Surrogate-model predictions for possibly hypothetical materials (not first-principles results):

Zn2GaRh6 in Fmmm / ML-r²SCAN / volume 13.7 A^3/atom
LiPtGa6 in P4/mmm / ML-r²SCAN / R(633 nm) 64.6 %
YHoNi3O7 in I4mm / ML-r2SCAN+U / ρλ 65 ×10⁻¹⁶ Ω m²
Ra2ZnSbP in P2_1/m, evaluated at temperature T = 300 K / ML-r2SCAN+rVV10 / lattice thermal conductivity κ_L 1.54 W/(m K)
ScIrSn3 in Pmn2_1 / ML-r²SCAN / estimated band gap in the presence of spin-orbit coupling 0.00 eV
HfP2S7 in C2, at 300 K / ML-r2SCAN+rVV10 / lattice thermal conductivity κ_L 2.04 W/(m K)
Sc2CuGe2TeIrSe in P-4m2 / ML-r²SCAN / C44 38.2 GPa
La2MgSn in Fm-3m / ML-r²SCAN / interband ε_2 averaged over 800–2500 nm 31.8
ScFe2NiBi2Cl8 in P-3m1 / ML-r2SCAN+U+rVV10 shifted to the HSE06 gap / V_d 7.7
V6Y7Bi7 in I4/m / ML-LDA / magnetic energy difference ΔE = E_other − E_FM (lowest-energy other order) -9 meV per magnetic atom
Zn3(PO4)2 in C2/c, Ta on P's site / ML-r2SCAN, against HSE06's band edges / depth of the deepest CTL from the closest band edge 1.01 eV
Mg2Pd3In2 in C2/m / ML-r²SCAN / ρλ 12.5 ×10⁻¹⁶ Ω m²
FeAg6O7F8 in I4cm / ML-r2SCAN+U / transverse elastic wave velocity v_t 1.80 km s⁻¹
Mn2Zn3 in C2/m / ML-r²SCAN / magnetic energy difference ΔE = E_other − E_FM (lowest-energy other order) -39 meV per magnetic atom
GeSi2N4 in Pnma, nitrogen antisite on the germanium site, at the allowed chemical potentials that minimize its formation energy / ML-r2SCAN with HSE06 band edges (remark: further charges may be stable) / E_form at the VBM (q = -1) 11.26 eV
Ti12Fe8IrRh9 in Fddd / ML-r²SCAN / ρλ 20.0 ×10⁻¹⁶ Ω m²